Learned estimates of DFT results for materials that may not exist (not calculations)

Sc3Ni3Al (Cmcm, no. 63), (1 3 0)-oriented surface | ML-DFT (PBEsol) | work function: 3.8 eV